melt-quenched amorphous (Al2O3)0.93(La2O3)0.07
functional: ML-r2SCAN+rVV10
remark: a learned potential made the glass
E_form: -3.28 eV/atom

amorphous Hf77Al16Y7 oxynitride with 50% N
functional: ML-r2SCAN+rVV10
remark: a learned potential made the glass
E_form: -2.64 eV/atom

melt-quenched amorphous Mg0.71Al0.14Ca0.09B0.06O0.695N0.27
functional: ML-r2SCAN+rVV10
remark: a learned potential made the glass
E_form: -2.32 eV/atom

melt-quenched amorphous Ag16Si29Se55
functional: ML-r2SCAN+rVV10
remark: a learned potential made the glass
E_form: -0.25 eV/atom

melt-quenched amorphous (SnO2)0.71(TiO2)0.29
functional: ML-r2SCAN+rVV10
remark: a learned potential made the glass
E_form: -2.19 eV/atom

melt-quenched amorphous Ga48Ca12Se40
functional: ML-r2SCAN+rVV10
remark: a learned potential made the glass
E_form: -0.67 eV/atom

melt-quenched amorphous Si0.75Al0.25O0.56N0.876
functional: ML-r2SCAN+rVV10
remark: a learned potential made the glass
E_form: -1.79 eV/atom

amorphous B57Ge43 oxide
functional: ML-r2SCAN+rVV10
remark: a learned potential made the glass
E_form: -2.16 eV/atom

melt-quenched amorphous (HfO2)0.602(Al2O3)0.205(TiO2)0.193
functional: ML-r2SCAN+rVV10
remark: a learned potential made the glass
E_form: -3.51 eV/atom

melt-quenched amorphous Ge17Si30Te53
functional: ML-r2SCAN+rVV10
remark: a learned potential made the glass
E_form: 0.06 eV/atom

melt-quenched amorphous Ta15Si17Te21S47
functional: ML-r2SCAN+rVV10
remark: a learned potential made the glass
E_form: -0.60 eV/atom

amorphous Pd49Te28Sb23 oxide
functional: ML-r2SCAN+rVV10
remark: a learned potential made the glass
E_form: -1.16 eV/atom

amorphous Nb68Hf23Te9 oxide
functional: ML-r2SCAN+rVV10
remark: a learned potential made the glass
E_form: -2.90 eV/atom

melt-quenched amorphous Zn2Si16Sb10Se72
functional: ML-r2SCAN+rVV10
remark: a learned potential made the glass
E_form: -0.24 eV/atom

amorphous In53Ni28Ge11Si8 oxide
functional: ML-r2SCAN+rVV10
remark: a learned potential made the glass
E_form: -1.85 eV/atom

melt-quenched amorphous Si72Te5Se23
functional: ML-r2SCAN+rVV10
remark: a learned potential made the glass
E_form: 0.00 eV/atom

melt-quenched amorphous (SiO2)0.798(MgO)0.192(P2O5)0.01
functional: ML-r2SCAN+rVV10
remark: a learned potential made the glass
E_form: -2.95 eV/atom

melt-quenched amorphous Sn15Si3Te82
functional: ML-r2SCAN+rVV10
remark: a learned potential made the glass
E_form: 0.03 eV/atom

melt-quenched amorphous (HfO2)0.773(B2O3)0.227
functional: ML-r2SCAN+rVV10
remark: a learned potential made the glass
E_form: -3.34 eV/atom

melt-quenched amorphous Ge43Sb49Te8
functional: ML-r2SCAN+rVV10
remark: a learned potential made the glass
E_form: 0.15 eV/atom

melt-quenched amorphous (HfO2)0.67(ZnO)0.33
functional: ML-r2SCAN+rVV10
remark: a learned potential made the glass
E_form: -3.18 eV/atom

melt-quenched amorphous Ag19Si18Te17Se46
functional: ML-r2SCAN+rVV10
remark: a learned potential made the glass
E_form: -0.18 eV/atom

melt-quenched amorphous As35Se36S29
functional: ML-r2SCAN+rVV10
remark: a learned potential made the glass
E_form: -0.03 eV/atom

melt-quenched amorphous Zr0.58La0.42O1.09N0.467
functional: ML-r2SCAN+rVV10
remark: a learned potential made the glass
E_form: -3.05 eV/atom